Estimates for ideal, clean interfaces

rhombohedral molybdenum diboride (10-11) on a rhombohedral trinickel diselenide (11-20) substrate was studied in ML-estimated r²SCAN+rVV10, where its work of separation equals 4.1 J/m². monoclinic molybdenum dioxide (10-1) on a hexagonal Nb4AlC3(0001) substrate was studied in ML-estimated r²SCAN+rVV10, where its work of separation equals 3.6 J/m². the interface between cerium(001) and molybdenum disilicide (101) was studied in ML-estimated r²SCAN+rVV10 (remark: this method has passed no lab check, and failed one on pairs that react), where its work of separation equals 3.3 J/m². Within ML-estimated r²SCAN+rVV10, titanium disilicide (111) [Fddd] on a tetragonal Zr5Te4(110) substrate is found to have a work of separation of 1.2 J/m². Within ML-estimated r²SCAN+rVV10, cubic Co2MnSi(110) on a tetragonal copper indium diselenide (110) substrate (remark: this method failed a lab check: work of separation) is found to have a work of separation of 1.8 J/m². orthorhombic platinum digermanide (010) on an A15 trichromium silicide (110) substrate was studied in ML-estimated r²SCAN+rVV10, where its work of separation equals 4.1 J/m². Within ML-estimated r²SCAN+rVV10, orthorhombic Ag3Sn(001) on a rutile-type iridium oxide (110) substrate is found to have a work of separation of 1.8 J/m². Pm-3m TbHg(100) on I41/amd Mo2N(100) was studied in ML-estimated r²SCAN+rVV10, where its work of separation equals 3.1 J/m².